{"formula": "Ti₂AuCo", "sg": "P4/mmm, No. 123", "xc": "ML-r2SCAN", "elastic stiffness C13 [GPa]": 130}
{"formula": "V4Ir6RuPt3Pb4", "sg": "P21/m", "xc": "ML-r2SCAN", "elastic stiffness C13 [GPa]": 106}
{"formula": "TlAg₃S₂", "sg": "P-3m1, No. 164", "xc": "ML-r2SCAN+rVV10", "elastic stiffness C13 [GPa]": 22}
{"formula": "Ca₃Ag₂In₄", "sg": "C2/m, No. 12", "xc": "ML-r2SCAN", "elastic stiffness C13 [GPa]": 25}
{"formula": "PuCl2", "sg": "P-1", "xc": "ML-r2SCAN+rVV10", "elastic stiffness C13 [GPa]": 19}
{"formula": "Mg4Hg2In5", "sg": "P2/m", "xc": "ML-r2SCAN", "elastic stiffness C13 [GPa]": 39}
{"formula": "Ca₃TmMg₈Ge₄", "sg": "P6₃/mmc, No. 194", "xc": "ML-r2SCAN", "elastic stiffness C13 [GPa]": 21}
{"formula": "NaAlS₂", "sg": "P6₃/mmc, No. 194", "xc": "ML-r2SCAN", "elastic stiffness C13 [GPa]": 24}